Properties predicted by machine learning for known or invented materials (not simulated directly):

When BaGeWO₅ (C2/c, #15) is calculated with ML-r²SCAN+U, the mean electron effective mass is 1.49 m_e.
When melt-quenched amorphous Si₀.₅₂Al₀.₄₈O₀.₈₄₄N₀.₆₁₁ is calculated with ML-r2SCAN meta-GGA (remark: a learned potential made the glass), the static dielectric constant is 7.9.
When Ta₃NbIn₂C₂ (P3m1, #156) is calculated with ML-r2SCAN meta-GGA, the formation energy is -0.46 eV/atom.
When La₃ScP₄ (P4/mmm, #123) is calculated with ML-r2SCAN meta-GGA, the bulk modulus is 78 GPa.
When Cd vacancy in CdO (Fm-3m) is calculated with ML-r2SCAN meta-GGA (remark: further charges may be stable), the transition level above valence band (0/-1) is 0.46 eV.
When melt-quenched amorphous Nb₄₂Si₁₃Se₄₅ is calculated with ML-r²SCAN+rVV10 (remark: a learned potential made the glass), the density is 5.74 g/cm³.
We ran an ML model of a dielectric-dependent hybrid + SOC on the junction between BaTiO₃ and SrSn₀.₇₅Zr₀.₂₅O₃ on a (001) NaTaO₃ substrate (remark: this method failed a lab check) and found that its electron barrier from the first layer into the second is 1.60 eV.
We ran ML-r²SCAN+rVV10 with HSE06 band edges on BaMoO₄ (112) contacted by TiSi (001), fit 2 (remark: this method failed a lab check) and found that its electron barrier is 0.79 eV.
When Gd₆Al₃In₆Bi₃B₁₂O₄₄ (C2/c, #15) is calculated with ML-r2SCAN meta-GGA, the static dielectric constant is 18.1.
We ran ML-HSE06 hybrid DFT on CaYAlInGa (I4/mmm, #139) and found that its estimated band gap is 0.00 eV.
We ran ML-r2SCAN meta-GGA on MgIrIn₄ (P1, #1) and found that its estimated band gap is 0.00 eV.
We ran ML-HSE06 hybrid DFT on the Ba₃In₂P₄ (010) surface (Pnnm, #58) (from the bulk band edges) and found that its ionization energy is 2.75 eV.